Surrogate-model predictions

We ran ML-predicted r2SCAN+rVV10 on P-6m2 NbN(10-10) on Fm-3m Cu(110) and found that its interfacial work of separation is 2.39 J m⁻².
When tetragonal PdS(001) with a cubic Ag$_{2}$O(100) overlayer is calculated with ML-predicted r2SCAN+rVV10, the interfacial work of separation is 1.93 J m⁻².
We ran ML-predicted r2SCAN+rVV10 on tetragonal Zr$_{3}$GeO$_{8}$(001) with a rhombohedral LiPb(10$\bar{1}$1) overlayer (remark: this method failed a lab check: work of separation) and found that its interfacial work of separation is 1.51 J m⁻².
We ran ML-predicted r2SCAN+rVV10 on chalcopyrite AgGaTe$_{2}$(110) with a face-centered cubic Rh(100) overlayer (remark: this method failed a lab check: work of separation) and found that its interfacial work of separation is 2.68 J m⁻².
When cubic GaAs(100) with a cubic Ca(100) overlayer is calculated with ML-predicted r2SCAN+rVV10 (remark: this method failed a lab check: work of separation), the interfacial work of separation is 3.22 J m⁻².
When the Ti-terminated Ti$_{2}$SC(0001)–Rh(001) interface is calculated with ML-predicted r2SCAN+rVV10 (remark: this method has passed no lab check, and failed one on pairs that react), the interfacial work of separation is 6.17 J m⁻².
When the MoB$_{2}$(01$\bar{1}$2)–Rh(001) interface is calculated with ML-predicted r2SCAN+rVV10 (remark: this method has passed no lab check, and failed one on pairs that react), the interfacial work of separation is 4.84 J m⁻².
When cubic SrS(100) with a hexagonal LaSeF(10$\bar{1}$2) overlayer is calculated with ML-predicted r2SCAN+rVV10, the interfacial work of separation is 0.9 J m⁻².
When tetragonal Mo$_{2}$N(100) with an orthorhombic ZrPtGe(001) overlayer is calculated with ML-predicted r2SCAN+rVV10, the interfacial work of separation is 3.32 J m⁻².
We ran ML-predicted r2SCAN+rVV10 on a tetragonal MoO2(100)/hexagonal BaNiO3(10-10) stack (remark: this method failed a lab check: work of separation) and found that its interfacial work of separation is 0.52 J m⁻².
We ran ML-predicted r2SCAN+rVV10 on orthorhombic La$_{3}$TaO$_{7}$(110) with an orthorhombic Ba$_{2}$ZnSb$_{2}$(110) overlayer and found that its interfacial work of separation is 1.14 J m⁻².
We ran ML-predicted r2SCAN+rVV10 on rhombohedral NaErS$_{2}$(10$\bar{1}$4) with a NaCl-type TbN(100) overlayer and found that its interfacial work of separation is 1.03 J m⁻².
When orthorhombic LaGaO$_{3}$(100) with an orthorhombic CaSnO$_{3}$(100) overlayer is calculated with ML-predicted r2SCAN+rVV10, the interfacial work of separation is 3.31 J m⁻².
When cubic Laves phase YRh$_{2}$(111) with a tetragonal TiSb$_{2}$(112) overlayer is calculated with ML-predicted r2SCAN+rVV10, the interfacial work of separation is 3.38 J m⁻².
When Fm-3m Au(111) on R-3m B13C2(0001) is calculated with ML-predicted r2SCAN+rVV10, the interfacial work of separation is 2.64 J m⁻².
When orthorhombic GeSe(001) with a rhombohedral Bi$_{4}$Se$_{3}$(0001) overlayer is calculated with ML-predicted r2SCAN+rVV10 (remark: this method failed a lab check: work of separation), the interfacial work of separation is 0.32 J m⁻².
We ran ML-predicted r2SCAN+rVV10 on P4/nmm InBi(001) on I222 Ag2BaSnS4(001) (remark: this method failed a lab check: work of separation) and found that its interfacial work of separation is 0.47 J m⁻².
When the ZnF$_{2}$(100)–Al(001) interface is calculated with ML-predicted r2SCAN+rVV10 (remark: this method has passed no lab check, and failed one on pairs that react), the interfacial work of separation is 1.18 J m⁻².
We ran ML-predicted r2SCAN+rVV10 on orthorhombic BaSiN$_{2}$(010) with an orthorhombic perovskite BaTiO$_{3}$(010) overlayer and found that its interfacial work of separation is 0.59 J m⁻².
When ilmenite-type CaSnO$_{3}$(01$\bar{1}$2) with a tetragonal PbClF(001) overlayer is calculated with ML-predicted r2SCAN+rVV10, the interfacial work of separation is 0.76 J m⁻².
When cubic SiGe(110) with a D0a Cu$_{3}$Al(021) overlayer is calculated with ML-predicted r2SCAN+rVV10 (remark: this method failed a lab check: work of separation), the interfacial work of separation is 2.2 J m⁻².
We ran ML-predicted r2SCAN+rVV10 on cubic ScSe(100) with a hexagonal Mg(0001) overlayer and found that its interfacial work of separation is 0.76 J m⁻².
When trigonal SiTe$_{2}$(0001) with an orthorhombic TaNi$_{3}$(001) overlayer is calculated with ML-predicted r2SCAN+rVV10, the interfacial work of separation is 2.38 J m⁻².
We ran ML-predicted r2SCAN+rVV10 on orthorhombic InSbS$_{3}$(001) with a cubic MgSe(100) overlayer and found that its interfacial work of separation is 0.35 J m⁻².
We ran ML-predicted r2SCAN+rVV10 on tetragonal CuGaS$_{2}$(101) with a H-phase Ti$_{2}$AlN(0001) overlayer (remark: this method failed a lab check: work of separation) and found that its interfacial work of separation is 3.26 J m⁻².
We ran ML-predicted r2SCAN+rVV10 on antifluorite K$_{2}$Te(111) with a body-centered cubic Na(100) overlayer (remark: this method failed a lab check: work of separation) and found that its interfacial work of separation is 0.23 J m⁻².
We ran ML-predicted r2SCAN+rVV10 on Fm-3m Cu(100) on Fm-3m Th(111) and found that its interfacial work of separation is 3.02 J m⁻².
We ran ML-predicted r2SCAN+rVV10 on the Sc-terminated ScB$_{2}$(11$\bar{2}$1)–Ni(111) interface (remark: this method has passed no lab check, and failed one on pairs that react) and found that its interfacial work of separation is 3.1 J m⁻².
When the LaInO$_{3}$(001)–Cd(0001) interface is calculated with ML-predicted r2SCAN+rVV10 (remark: this method failed a lab check: a work of adhesion's change between two substrates), the interfacial work of separation is 0.72 J m⁻².
We ran ML-predicted r2SCAN+rVV10 on CuAu(101) on YPO4(100) (zircon structure) (remark: this method failed a lab check: a work of adhesion's change between two substrates) and found that its interfacial work of separation is 0.72 J m⁻².
When R-3c Fe2O3(10-11) on R-3m Bi2Te2Se(0001) is calculated with ML-predicted r2SCAN+rVV10, the interfacial work of separation is 0.4 J m⁻².
We ran ML-predicted r2SCAN+rVV10 on Pnma Sr2Si(100) on I-42m Zr3GeO8(001) and found that its interfacial work of separation is 1 J m⁻².